Estimates from a network trained on simulations for materials that may not exist (not first-principles results):

With ML-r²SCAN, we obtain for Mn6Zn29 in P63/mmc a volume of 14.2 Å³/atom.